formula	theory	remark	work of separation [J/m²]
Au(111) grown on OsSb2(110)	ML-r2SCAN+rVV10	this method failed a lab check	1.60
GaS(0001) grown on Ag2ZnSiO4(010)	ML-r2SCAN+rVV10	this method failed a lab check	0.39
P42/mnm TiO2(101) on P21/c LaVO4(011)	ML-r2SCAN+rVV10	this method failed a lab check	1.07
Pm-3m KZnF3(100) on I41/amd BaCu2O2(001)	ML-r2SCAN+rVV10	this method failed a lab check	1.78
PtSe2(0001) grown on Si(100), coincidence cell 2	ML-r2SCAN+rVV10	this method failed a lab check	0.90
TaSb2(001) grown on BaZrO3(110)	ML-r2SCAN+rVV10	this method failed a lab check	1.69
PbSe(111) grown on SnSe(100) [Pnma]	ML-r2SCAN+rVV10	this method failed a lab check	0.37
VTc(100) grown on YCuS2(001), coincidence cell 3	ML-r2SCAN+rVV10	this method failed a lab check	2.26
AlP(111)A grown on ZnSnSb2(110)	ML-r2SCAN+rVV10	this method failed a lab check	1.14
CsPbCl3(110) grown on Ge(110), coincidence cell 2	ML-r2SCAN+rVV10	this method failed a lab check	0.57
MgBe2N2(0001) grown on SrSe(100)	ML-r2SCAN+rVV10	this method failed a lab check	0.41
PtSi(100) grown on CdZnTe2(112) [zincblende (110)]	ML-r2SCAN+rVV10	this method failed a lab check	1.12
P2/c MgWO4(110) on I-42d ZnGeP2(100)	ML-r2SCAN+rVV10	this method failed a lab check	0.55
I4/m Nb5Te4(100) on P21/c As2S3(010)	ML-r2SCAN+rVV10	this method failed a lab check	0.19
WTe2(001) grown on HoS(100)	ML-r2SCAN+rVV10	this method failed a lab check	1.04
NaF(100) grown on NaH(100), coincidence cell 2	ML-r2SCAN+rVV10	this method failed a lab check	0.26
CoSi(110) grown on LiC(112)	ML-r2SCAN+rVV10	this method failed a lab check	1.17
SrPd2(111) grown on Bi2TeO5(100)	ML-r2SCAN+rVV10	this method failed a lab check	1.69
C2/c Lu2SiO5(11-1) on I-42d CuAlTe2(110)	ML-r2SCAN+rVV10	this method failed a lab check	0.94
LaSn3(111) grown on CoAl(110)	ML-r2SCAN+rVV10	this method failed a lab check	2.22
AlGaAs2(001) [zincblende (100)] grown on SiS2(010)	ML-r2SCAN+rVV10	this method failed a lab check	0.24
ZnSiAs2(101) grown on ScPtSb(100)	ML-r2SCAN+rVV10	this method failed a lab check	1.21
CuAl2(101) grown on Mg3P2(100)	ML-r2SCAN+rVV10	this method failed a lab check	1.25
P6/mmm TaB2(0001) on Pm-3m BaSnO3(100)	ML-r2SCAN+rVV10	this method failed a lab check	3.34
HfGe2(021) grown on ZrC(100)	ML-r2SCAN+rVV10	this method failed a lab check	1.84
SrTe(100) grown on MgF2(100)	ML-r2SCAN+rVV10	this method failed a lab check	0.48
PdSi(011) grown on V2O5(001)	ML-r2SCAN+rVV10	this method failed a lab check	1.67
hexagonal MoTe2(0001) grown on ScS(100)	ML-r2SCAN+rVV10	this method failed a lab check	0.65
CuAlTe2(110) grown on PbZrO3(001)	ML-r2SCAN+rVV10	this method failed a lab check	0.88
Cu6Sn5(100) grown on WO3(001)	ML-r2SCAN+rVV10	this method failed a lab check	0.81
TaRu(101) grown on InGaO3(0001)	ML-r2SCAN+rVV10	this method failed a lab check	2.97
TmMg(100) grown on ZnO(11-20), coincidence cell 3	ML-r2SCAN+rVV10	this method failed a lab check	3.78